Estimates, from a fitted model

# ML-estimated thermal conductivity λ [W/(m K)]; ML-estimated average atomic volume [Å³]; ML-estimated coefficient of thermal expansion [10⁻⁶/K]; ML-estimated formation enthalpy [eV/atom]; ML-estimated Debye temperature [K]
NaLaZr$_2$O$_6$ 2.40, 13.5, 9.2, -3.5, 513
Lu$_2$Hf$_2$O$_7$ 1.78, 12.7, 8.6, -3.8, 444
FeHBr 3.56, 16.8, 22.7, -0.45, 207
NaAsWO$_6$ 3.36, 12.7, 12.5, -1.9, 376
Pr$_4$ScTe$_{10}$RhO$_{29}$ 1.21, 15.5, 13.5, -2.0, 292
Sc$_{0.41}$Yb$_{1.59}$Si$_2$O$_7$ 3.89, 12.3, 4.5, -3.5, 516
Mg$_3$Si$_2$S$_6$ 3.60, 19.7, 11.9, -1.3, 385
CrAsO$_4$ 8.7, 11.3, 7.1, -1.8, 542
SnCO3 3.50, 14.6, 19.5, -1.5, 254
TcP$_{2.98}$Sb$_{0.02}$ [Pnma, no. 62] 12.8, 15.1, 7.1, -0.49, 608
Al2Re 30.6, 14.4, 8.7, -0.40, 473
KAsS2 1.51, 28, 32.6, -0.73, 188
Sc2Se3 2.88, 24, 12.2, -1.9, 297
CdSiAs1.5P0.5 [I-42d] 3.72, 23, 5.9, -0.22, 291
SbPO3 2.68, 16.0, 19.3, -1.9, 271
Na$_{0.75}$K$_{2.25}$VO$_4$ 1.36, 16.5, 27.0, -2.3, 332
BiSeBr$_{0.98}$Cl$_{0.02}$ 0.73, 29, 22.5, -0.52, 135
Ag$_2$Te$_4$GeSn 0.58, 30, 13.9, -0.15, 158
Ca2Rh12Si7 19.2, 14.4, 10.2, -0.9, 404
Pr$_{0.85}$Y$_{0.15}$B$_{5.87}$ 60, 10.1, 6.1, -0.49, 683
Ga$_2$NiSe$_4$ 3.68, 22, 11.9, -0.66, 215
PCl(IO4)2 1.36, 16.0, 27.9, -0.74, 235
Cs$_2$ZrAg$_2$S$_4$ 0.59, 28, 21.1, -1.2, 188
Cd0.8Be0.2Te 1.76, 31, 6.7, -0.47, 175